Estimated by a model fitted to DFT

We ran ML-estimated r2SCAN+rVV10 on orthorhombic CaAg(001) deposited on hexagonal Mg(0001) and found that its work of separation per unit area is 1.39 J m-2.
When P63/mmc Hf(0001) on C2/m NbTe2(20-1) is calculated with ML-estimated r2SCAN+rVV10, the work of separation per unit area is 2.09 J m-2.
When rhombohedral Bi(0001) deposited on rhombohedral NiCl$_{2}$(0001) is calculated with ML-estimated r2SCAN+rVV10 (remark: this method failed a lab check: work of separation), the work of separation per unit area is 0.28 J m-2.
We ran ML-estimated r2SCAN+rVV10 on the RhSi(110)/Ni(001) interface (remark: this method has passed no lab check, and failed one on pairs that react) and found that its interface separation energy is 3.97 J m-2.